Neural-network predictions (not first-principles results).

Ca3WO6 (R3) was studied in ML-r2SCAN (remark: without LO-TO splitting), where its highest phonon wavenumber at q = 0 (without LO–TO splitting) equals 795 cm-1.
Sr<sub>2</sub>CaSc<sub>2</sub>S<sub>6</sub> (C2/m) was studied in ML-r2SCAN (remark: without LO-TO splitting), where its highest phonon wavenumber at q = 0 (without LO–TO splitting) equals 330 cm-1.
Within ML-r2SCAN, NbZn4Al5 (P4/mmm) is found to have an elastic shear modulus of 49 GPa.
Within ML-HSE06, NbCoGe (F-43m) is found to have a predicted VBM–CBM gap of 1.54 eV.
Rb<sub>2</sub>Ca<sub>3</sub>Ta<sub>2</sub>O<sub>9</sub> (R32) was studied in ML-r2SCAN, where its effective mass of electrons equals 0.82 m₀.
Within ML-r2SCAN with HSE06 band edges, Cr replacing Mn (Cr<sub>Mn</sub>) in SrMn<sub>2</sub>AsP (I4mm) (at the allowed chemical potentials that minimize its formation energy) (remark: further charges may be stable) is found to have a defect formation energy E^f for a mid-gap Fermi level of 0.65 eV.
Within ML-r2SCAN, Au in the Al matrix (T = 800 K) is found to have a Gibbs energy of GB segregation of -0.43 eV.
Within ML-r2SCAN, N<sub>2</sub>Zn<sub>7</sub> (R-3m) is found to have an elastic shear modulus of 50 GPa.
Cu<sub>3</sub>Au(111) on top of NaCl(110) was studied in ML-r2SCAN+rVV10 with HSE06 band edges, where its Φ<sub>Bn</sub> equals 2.94 eV.
a-U<sub>0.32</sub>Ge<sub>0.34</sub>Te<sub>0.26</sub>Se<sub>0.08</sub> was studied in ML-r2SCAN+D3 (remark: a learned potential made the glass), where its energy of formation (E<sub>form</sub>) equals -0.85 eV per atom.
A neutral Te-site vacancy (V<sub>Te</sub>) in KPr<sub>2</sub>Tl<sub>3</sub>Te<sub>5</sub> (Cmcm) (μ_Te at the Te-rich limit) was studied in ML-r2SCAN+rVV10, where its energy of formation equals 3.13 eV.
The (010) surface of Lu4Be3O9 (Pnn2) was studied in ML-r2SCAN, where its surface energy equals 1.34 J/m^2.
Y<sub>3</sub>WC (Pm-3m) was studied in ML-r2SCAN, where its elastic shear modulus equals 51 GPa.
ordered Rb<sub>0.5</sub>Li<sub>0.5</sub>LuF<sub>4</sub> (R-3m) was studied in ML-r2SCAN, where its effective mass of electrons equals 0.58 m₀.
Within ML-r2SCAN+rVV10 with HSE06 band edges, SrTiO<sub>3</sub>(100)/As<sub>2</sub>O<sub>5</sub>(100) is found to have a VBO (film relative to the substrate) of 1.72 eV.
Ti<sub>3</sub>Mn<sub>2</sub>Sn<sub>2</sub>Cl<sub>14</sub> (P31c) was studied in ML-r2SCAN+U, where its predicted VBM–CBM gap equals 1.48 eV.